Surrogate-model predictions

compound	symmetry	system	functional	migration barrier [eV]
BN	F4̄3m, cubic	Crᵢ diffusion, zinc-blende, q = +3	estimated HSE	2.59
CoSi2	Fm-3m	Ba migration by the vacancy mechanism, fluorite-type, on Co's site, paired with a vacancy of Co	estimated r²SCAN	2.97
AlAs	F4̄3m, cubic	Snᵢ diffusion, zinc-blende, q = +2	ML-HSE	1.47
Al2O3	R-3c	As migration by the interstitial mechanism, corundum, charge +3	ML-r²SCAN	3
Ir	Fm3̄m, cubic	migration of the Ga_{Ir}–Va_{Ir} pair, fcc	ML-estimated r²SCAN	2.35
GaP	F4̄3m, cubic	Caᵢ diffusion, zinc-blende, q = +2	ML-estimated HSE	1.49
Ti	P6₃/mmc, hexagonal	migration of the Li_{Ti}–Va_{Ti} pair, hcp	ML-r²SCAN	0.76
GeO₂	P4₂/mnm, tetragonal	Sᵢ diffusion, rutile, q = -2	estimated HSE	0.65
ZnSe	F-43m	Ti migration by the interstitial mechanism, zinc-blende, charge +2	estimated r²SCAN	1.19
BAs	F-43m	Pd migration by the interstitial mechanism, zinc-blende, charge +1	ML-HSE	1.26
TiSi2	Fddd	Au migration by the vacancy mechanism, C54, on Si's site, paired with a vacancy of Si	ML-r²SCAN	1.25
SiC	F4̄3m, cubic	migration of the In_{Si}–Va_{Si} pair, 3C, q = -1	ML-predicted r²SCAN	4.86